Machine-learning estimates, not calculations

Calculations on P6/mmm ThNi2(0001) on Im-3m Nb(110) with surrogate r2SCAN+rVV10 yield an ideal work of separation (W_sep) of 4.55 J/m2.